Estimates for ideal, clean interfaces

[ML-r²SCAN+rVV10] film of L12 Ni3Si(111) on rhombohedral MoS2(0001) (remark: this method failed a lab check: work of separation): separation work = 1.09 J/m2
[ML-r²SCAN+rVV10] film of tetragonal Cu2WS4(001) on cubic Cu3TaS4(110): separation work = 0.48 J/m2
[ML-r²SCAN+rVV10] P6/mmm TiB2(0001) on P63/mmc TlInS2(0001) (remark: this method failed a lab check: work of separation): separation work = 1.08 J/m2
[ML-r²SCAN+rVV10] film of hexagonal Zr3Al3C5(0001) on cubic Pd3Sn(111): separation work = 3.24 J/m2
[ML-r²SCAN+rVV10] film of tetragonal Ga2Te5(100) on trigonal Sm2O2S(0001): separation work = 0.34 J/m2
[ML-r²SCAN+rVV10] film of orthorhombic CaNb2O4(100) on orthorhombic SrSnO3(010): separation work = 2.14 J/m2
[ML-r²SCAN+rVV10] film of tetragonal MoO2(001) on cubic Mo3Ge(100): separation work = 3.36 J/m2
[ML-r²SCAN+rVV10] film of tetragonal TiH2(101) on rhombohedral Sr2NI(11-20) (remark: this method failed a lab check: work of separation): separation work = 0.84 J/m2
[ML-r²SCAN+rVV10] film of orthorhombic Li2PdO2(011) on tetragonal SnO2(101): separation work = 1.48 J/m2
[ML-r²SCAN+rVV10] film of D0a Cu3Al(001) on cubic YP(100): separation work = 1.99 J/m2
[ML-r²SCAN+rVV10] Cu(001) on CoO-ended PtCoO2(01−11) (delafossite structure) (remark: this method has passed no lab check, and failed one on pairs that react): ideal work of separation (W_sep) = 2.31 J/m2
[ML-r²SCAN+rVV10] Im-3m W(111) on P63/mmc Tm(10-10): separation work = 3.79 J/m2